Estimates, from a fitted model

For each compound: ML-estimated bulk modulus B [GPa]; ML-estimated atomic volume [Å³]; ML-estimated highest phonon frequency [cm^-1]; ML-estimated thermal conductivity κ [W/(cm K)]
Pr3CrHgSbO11 110 14.38 846 0.0130
RbBaF3 38 22.0 288 0.0189
PtSO4 28 13.96 1139 0.066
AsAuO4 24 15.01 887 0.070
KInCr4O8 160 11.35 709 0.0440
monoclinic In3GdO6 [#5] 160 13.58 634 0.063
Pd2SnCu2Fe7 140 13.40 281 0.223
Ti2H8C3O3 21 9.55 2916 0.0423
As0.11P0.89 28 19.89 485 0.103
Ba0.42Ni4Sb11.18Sn0.82 80 22.9 219 0.123
Hf3TiN 150 17.30 539 0.209
Ga2Cd2Mg2S7 52 22.6 397 0.0203
CaH2O1.96C0.04 33 10.88 3892 0.111
NiBa2As2O8 70 15.44 918 0.0216
Zn0.86Fe0.14Se 60 22.7 245 0.0367
RhCs3F6 31 20.9 520 0.0077